Surrogate-model predictions

[estimated HSE06 hybrid DFT] monoclinic hafnium oxide [P21/c], sulfur substituting for oxygen complexed with vanadium in an interstitial position: association energy (S_O^0 + vanadium_i^1- → (S_O–vanadium_i)^1-, isolated defects minus complex) = 0.68 eV
[surrogate HSE06] 4H-SiC [P63mc], Sc_C-F_i pair: neutral complex dissociation energy = 3.03 eV